* amorphous Si59Sr41 oxide: an ML model of a learned potential density 3.3 g/cm³
* non-crystalline silicon tantalum oxynitride (Si0.59Ta0.41O1.149N0.704): an ML model of a learned potential density 4.9 g/cm³
* amorphous Si96Sr4 oxynitride with 12% N: an ML model of a learned potential density 2.4 g/cm³
* non-crystalline Se-As (40 at.% As, balance Se): an ML model of a learned potential density 4.2 g/cm³
* amorphous Al76V18Si6 oxide: an ML model of a learned potential density 3.1 g/cm³
* non-crystalline Se0.75Si0.2Ce0.05: an ML model of a learned potential density 3.5 g/cm³
* non-crystalline Se0.54Sb0.34As0.12: an ML model of a learned potential density 5.0 g/cm³
* amorphous Sr48Si30Ta22 oxynitride with 15% N: an ML model of a learned potential density 4.8 g/cm³